Machine-learning estimates (not calculations):

Task: estimate the ML-r2SCAN+U result for Au6CuMn6F32 (space group #2).
Answer: estimated band gap 0.25 eV

Task: estimate the ML-r2SCAN+U result for Fe17V4Cs2O37 (space group #146).
Answer: estimated band gap 1.51 eV